Surrogate-model predictions

When In(001) grown on K2PdCl6(110) is calculated with ML-r²SCAN+rVV10 (remark: this method failed a lab check: work of separation), the work of separation is 0.8 J/m². When P6/mmm SrAg5(10-10) on Pnma Pt2Ge3(100) is calculated with ML-r²SCAN+rVV10, the work of separation is 2.03 J/m². We ran ML-r²SCAN+rVV10 on MoC(11-20) grown on CuAl2(110) and found that its work of separation is 3.38 J/m². We ran ML-r²SCAN+rVV10 on rhombohedral LaAlO3(10-14) grown on CsAuCl3(112) and found that its work of separation is 0.65 J/m². We ran ML-r²SCAN+rVV10 on TiAlN2(001) [rock salt (100)] grown on Ni3P(110) and found that its work of separation is 3.13 J/m². When YB6(110) grown on Bi2Ir2O7(110) is calculated with ML-r²SCAN+rVV10, the work of separation is 3.09 J/m². When Mo5Ge3(101) grown on Tc(0001) is calculated with ML-r²SCAN+rVV10, the work of separation is 4.46 J/m². When YN(100) grown on RbBr(100) is calculated with ML-r²SCAN+rVV10, the work of separation is 0.31 J/m². When I4/mcm CuAl2(101) on Pnma Co2Si(001) is calculated with ML-r²SCAN+rVV10, the work of separation is 3.75 J/m². We ran ML-r²SCAN+rVV10 on CoGa(110) grown on CsCuO(100) (remark: this method failed a lab check: work of separation) and found that its work of separation is 0.8 J/m². When LuIr2(100) grown on bcc W(100) is calculated with ML-r²SCAN+rVV10, the work of separation is 5.75 J/m². When TiRe(110) grown on CaF2(110) is calculated with ML-r²SCAN+rVV10 (remark: this method failed a lab check: work of separation), the work of separation is 0.74 J/m². We ran ML-r²SCAN+rVV10 on PbS(100) grown on MgAl2O4(100) and found that its work of separation is 1.25 J/m². When Mg(0001) bonded to Ta2O5(110) is calculated with ML-r²SCAN+rVV10 (remark: this method failed a lab check: a work of adhesion's change between two substrates), the work of separation is 1.19 J/m². When Cmcm NaAlF4(010) on F-43m ZnTe(110) is calculated with ML-r²SCAN+rVV10, the work of separation is 0.19 J/m². We ran ML-r²SCAN+rVV10 on Ag2ZnSiS4(010) grown on Bi2O2Te(101) and found that its work of separation is 0.56 J/m². When Pt2Ge(10-11) grown on RbBr(100) is calculated with ML-r²SCAN+rVV10 (remark: this method failed a lab check: work of separation), the work of separation is 0.43 J/m². When Ti(0001) bonded to CaF2(110) is calculated with ML-r²SCAN+rVV10 (remark: this method failed a lab check: a work of adhesion's change between two substrates), the work of separation is 0.97 J/m². We ran ML-r²SCAN+rVV10 on Sn(100) grown on AlP(110) (remark: this method failed a lab check: work of separation) and found that its work of separation is 0.72 J/m². We ran ML-r²SCAN+rVV10 on CoSi(100) grown on Zr2N2S(0001) (remark: this method failed a lab check: work of separation) and found that its work of separation is 2.05 J/m². When AcH2(111) grown on MgB4(100) is calculated with ML-r²SCAN+rVV10 (remark: this method failed a lab check: work of separation), the work of separation is 1.49 J/m². We ran ML-r²SCAN+rVV10 on Sb(0001) bonded to Pd2Si(0001) (remark: this method has passed no lab check, and failed one on pairs that react) and found that its work of separation is 1.26 J/m². When P-4m2 InGaAs2(100) [zincblende (110)] on P42/mmc PtS(101) is calculated with ML-r²SCAN+rVV10, the work of separation is 1.17 J/m². We ran ML-r²SCAN+rVV10 on Ni3Se2(10-11) grown on CdGeAs2(100) (remark: this method failed a lab check: work of separation) and found that its work of separation is 1.08 J/m². When Pm-3m VTc(110) on P213 PtAl(110) is calculated with ML-r²SCAN+rVV10, the work of separation is 3.8 J/m². We ran ML-r²SCAN+rVV10 on ZnSe(110) grown on Nb2O5(100) and found that its work of separation is 0.35 J/m². When Ir(110) grown on Bi2Te3(0001) is calculated with ML-r²SCAN+rVV10 (remark: this method failed a lab check: work of separation), the work of separation is 2.19 J/m². When Ni(111) bonded to Zr-terminated CaZrO3(010) is calculated with ML-r²SCAN+rVV10 (remark: this method failed a lab check: a work of adhesion's change between two substrates), the work of separation is 1.62 J/m². We ran ML-r²SCAN+rVV10 on Mo5Si3(100) grown on LiO(10-12) (remark: this method failed a lab check: work of separation) and found that its work of separation is 5.2 J/m². We ran ML-r²SCAN+rVV10 on LaPb3(110) grown on NaCl(100) (remark: this method failed a lab check: work of separation) and found that its work of separation is 0.35 J/m². When P-4m2 InGaAs2(100) [zincblende (110)] on P2/c ScTaO4(110) is calculated with ML-r²SCAN+rVV10, the work of separation is 0.56 J/m². When TiGe2(001) grown on Ti3Ge(110) is calculated with ML-r²SCAN+rVV10, the work of separation is 3.15 J/m².